# Estimates from a network trained on simulations for real and hypothetical materials (not simulated directly)

Formula, Theory, Remark, Result
Sr0.5Pb0.5SnO3/K0.5Ag0.5Ta0.5Nb0.5O3 on SrTiO3(001), an ML model of a dielectric-dependent hybrid+SOC, this method failed a lab check, valence band discontinuity ΔEv (positive if higher in Sr0.5Pb0.5SnO3) 0.36 eV
"interface of K0.5Na0.5TaO3 with CaSnO3, strained to SrZrO3 (001)", an ML model of a dielectric-dependent hybrid+SOC, this method failed a lab check, valence band discontinuity ΔEv (positive if higher in K0.5Na0.5TaO3) 0.69 eV
LaGa0.25Sc0.75O3/SrZrO3 on La0.5Y0.5Al0.25Sc0.75O3(001), an ML model of a dielectric-dependent hybrid+SOC, this method failed a lab check, valence band discontinuity ΔEv (positive if higher in LaGa0.25Sc0.75O3) 0.55 eV
"interface of β-Al1.25Ga0.75O3 with β-Al0.75Ga1.25O3, strained to β-Al1.5In0.25Ga0.25O3 (−201)", an ML model of a dielectric-dependent hybrid+SOC, this method failed a lab check, valence band discontinuity ΔEv (positive if higher in β-Al1.25Ga0.75O3) -0.18 eV